| Crystal | Theory | Remark | Electron barrier from the first layer into the second [eV] |
|---|---|---|---|
| Al0.75Ga0.25As0.8125P0.1875–In0.25Ga0.75As heterointerface (substrate: AlAs0.8125Sb0.1875(001)) | ML-HSE06 + spin-orbit coupling | this method failed a lab check | -0.44 |